Approximate values from a learned model for real and hypothetical materials.

At the ML-r2SCAN level, a-CuTiNbSi (atomic ratio Cu:Ti:Nb:Si = 49:26:12:13) (remark: a learned potential made the glass; the modulus is about 15% above a fully relaxed glass's) shows a Young's modulus of 121 GPa.
According to ML-HSE06 with spin–orbit coupling, In0.125Al0.875As/In0.0625Al0.9375As on GaAs(001) (remark: this method failed a lab check) has a valence band offset of In0.125Al0.875As with respect to In0.0625Al0.9375As of 0.06 eV.
According to ML-r2SCAN+rVV10, tetragonal TiAl3(112) on orthorhombic PtSi(011) (remark: this method failed a lab check) has a work of separation (WoS) of 2.54 J/m2.
At the ML-r2SCAN level, In3Pt2Zr2 (space group #166) shows a plasma frequency of 3.36 eV.
At the ML-r2SCAN+rVV10 with HSE06 band edges level, 1L-Bi2Se3/Tl(0001) (remark: this method failed a lab check) shows a Schottky barrier height for electrons of -0.89 eV.
At the ML-r2SCAN+rVV10 level, non-crystalline Ti18.4Si10.9La4.8O65.9 (remark: a learned potential made the glass) shows a Young's modulus of 92 GPa.
According to ML-r2SCAN, Lu2O5Sr2 (space group #164) (remark: without LO-TO splitting) has a highest optical phonon frequency at Γ of 604 cm^-1.
According to ML-r2SCAN+rVV10, MoCoTeO6 in bilayer form (remark: this method failed a lab check) has a reversible work of separation per unit interface area of 0.543 J/m2.
According to ML-r2SCAN, Ge2Mo8Ru3W8 (space group Fddd) has an estimated band gap Eg of 0.00 eV.
According to ML-r2SCAN, the (010) surface of Cs2TiOF4 (space group Cmcm) has an ionization energy of 5.67 eV.
At the ML-r2SCAN+rVV10 with HSE06 band edges level, a hexagonal Ti(0001) contact to tetragonal AgLaOS(102) (remark: this method failed a lab check) shows a Schottky barrier height for electrons of 0.20 eV.
At the ML-r2SCAN+rVV10 level, ordered Na0.8Li0.2Br0.75Cl0.25 (space group #6) shows a heat of formation of -1.87 eV per atom.
At the ML-r2SCAN level, Ba3Br2O5W (space group #63) shows a hole eff. mass of 2.85 m0.
At the ML-r2SCAN level, the (01-12) surface of O8PbSb2Sr2 (space group #166) shows an ionization energy of 5.85 eV.
According to ML-r2SCAN+rVV10, Fm-3m Cu(111) on F-43m InP(100) (remark: this method failed a lab check) has a work of separation (WoS) of 2.13 J/m2.
According to ML-r2SCAN, La2ScTiS6 (space group P21/c) has an estimated band gap Eg of 0.33 eV.
According to ML-r2SCAN, a PtSn2 contact to Si(001) has an areal energy density of the interface of 0.64 J/m2.
At the ML-r2SCAN level, Fe3Ge2Nb (space group #194) shows a modulus of rigidity of 57 GPa.
According to ML-HSE06, the (010) surface of N2SiSr (space group #14) (from the bulk band edges) has an ionization energy of 3.94 eV.
At the ML model of a dielectric-dependent hybrid with spin–orbit coupling level, the LaYO3/LaScO3 heterojunction, coherently strained to (001)-oriented KNbO3 (remark: this method failed a lab check) shows a conduction band offset of LaScO3 with respect to LaYO3 of -0.64 eV.
At the ML-HSE06 level, CuO2Sr (space group #88) shows an estimated band gap Eg of 3.02 eV.
According to ML-HSE06, Sr3PaBe2F14 (space group P4/mnc) has an electronic part of the relative permittivity (εel) of 2.20.
At the ML-r2SCAN level, the In impurity in Rh at T = 550 K shows a Gibbs free energy of grain boundary segregation of -0.54 eV.
According to ML-r2SCAN with HSE06 band edges, a NbPtSi contact to BeTe(001) (remark: this method failed a lab check) has a Schottky barrier height for electrons of 2.05 eV.
According to ML-r2SCAN, FeCo2Ga on InAlAs2(110) has an areal energy density of the interface of 1.89 J/m2.
At the ML-r2SCAN level, crystalline YZrN2 on amorphous HfO2 with 7 O/nm² between them (remark: a learned potential made the glass; this method failed a lab check) shows an EWF of 3.65 eV.
According to ML-r2SCAN+rVV10, the (107) surface of Au2Ca2Sb (space group #71) has a γ_surf of 0.81 J/m2.
At the ML-r2SCAN+U+rVV10 level, AlCa2Dy4Mo5O20 (space group #1) shows a heat of formation of -2.97 eV per atom.
At the ML-r2SCAN with HSE06 band edges level, a W5Si3 contact to 6H-SiC(0001) (remark: this method failed a lab check) shows a Schottky barrier height for electrons of 1.14 eV.
According to ML-r2SCAN, Ag2Al4Ga5 (space group #12) has a plasma frequency of 6.59 eV.
According to an ML model of a dielectric-dependent hybrid with spin–orbit coupling, SrHf0.75Ti0.25O3/La0.5Bi0.5In0.5Y0.5O3 on Ba0.5Ca0.5ZrO3(001) (remark: this method failed a lab check) has a conduction band offset of La0.5Bi0.5In0.5Y0.5O3 with respect to SrHf0.75Ti0.25O3 of 0.31 eV.
At the ML-r2SCAN+rVV10 level, Na2O7Te2 (space group #32) shows a bulk modulus B of 89 GPa.